Predictions of a model fitted to DFT for real and hypothetical materials (not calculations).

CaFeGeO4 [Imma] by ML-r²SCAN+U => electron mass (along c) 0.41 m_e
tetragonal Ir$_4$CoTc [P4/mmm, No. 123] by ML-r2SCAN => elastic constant (C13) 213 GPa
orthorhombic Y$_2$InGa$_3$Bi$_{42}$ [Amm2, No. 38] by ML-r2SCAN => cohesive energy with spin-orbit coupling 2.03 eV/atom
orthorhombic Ho$_5$Rh$_2$O$_{12}$ [Immm, No. 71] by ML-r2SCAN => longitudinal sound speed 5.76 km/s
La3FeN4 [C2/m] by ML-r2SCAN => longitudinal sound speed 5.55 km/s
monoclinic CsGeICl$_2$ [Cm, No. 8] by ML-r²SCAN+rVV10 shifted to the HSE06 gap => onset of direct absorption at 1 per μm 1.51 eV
monoclinic SrLi$_2$CeZnFeN$_4$ [C2, No. 5] by ML-HSE06 => estimated least direct gap 1.76 eV
orthorhombic BaSi$_2$B$_2$O$_8$ [Pnma, No. 62], T = 300 K by ML-r2SCAN => heat capacity weighted anharmonic linewidth percent of frequency 1.22
hexagonal SrNb$_2$Ga$_9$ [P6/mmm, No. 191] by ML-r2SCAN => bulk over shear modulus 1.86
tetragonal Zr$_{12}$ZnSnP$_4$ [I4/mmm, No. 139] by ML-r2SCAN => hydrostatic bulk modulus 129 GPa
rhombohedral KSr$_2$InBr$_6$ [R3, No. 146] by ML-r²SCAN+SOC => valence spin splitting 5.81 meV
MgNbPb2O6 [P1] by ML-r²SCAN+U shifted to the HSE06 gap => refractive index at 589 nm 2.55
trigonal MnCeAuO$_6$ [P$\bar{3}$1c, No. 163] by ML-r²SCAN+U => electron density of states mass 9.9 m_e
monoclinic SrIrAl$_5$ [C2/m, No. 12] by ML-r2SCAN => resistivity times mean free path 19.0 ×10⁻¹⁶ Ω m²
CaZnF$_4$(101)/Nd$_2$O$_2$Se(01$\bar{1}$1) by ML-r²SCAN+rVV10 => interface dipole 0.02 eV
tetragonal La$_2$Pd$_4$AuZn$_3$ [P$\bar{4}$m2, No. 115] by ML-r2SCAN => elastic constant (C13) 95 GPa
tetragonal barium titanium sulfide [P4mm, No. 99] by ML-r²SCAN shifted to the HSE06 gap => direct absorption at 589 nm 20.9 per μm
triclinic Sc$_5$Al$_3$B$_2$F$_{30}$ [P1, No. 1] by ML-r²SCAN+rVV10 => mean phonon frequency 367 cm-1
Y$_2$C(0001) contact to PbF$_2$(110) by ML-r²SCAN+rVV10 with HSE06 band edges (remark: this method failed a lab check) => hole barrier 3.92 eV
rhombohedral ordered Ti$_{0.5}$Hf$_{0.5}$C [R$\bar{3}$m, No. 166], (01$\bar{1}$2) face by ML-r2SCAN => tensile surface stress averaged over directions 2.74 N/m
hexagonal Hf$_4$Bi$_6$MoIr$_{12}$ [P$\bar{6}$, No. 174] by ML-r2SCAN => rms Fermi velocity 2.99 ×10⁵ m/s
orthorhombic K$_3$Na$_2$Cr$_2$H$_{11}$ [Cmmm, No. 65] by ML-r²SCAN shifted to the HSE06 gap => birefringence at long wavelengths 0.0171
tetragonal Ce$_3$Pt$_8$Au [I4/mmm, No. 139] by ML-r2SCAN => lowest plasma frequency 1.63 eV
MnO(AsO4) [Cmcm] by ML-r²SCANh => density 4.33 g/cm³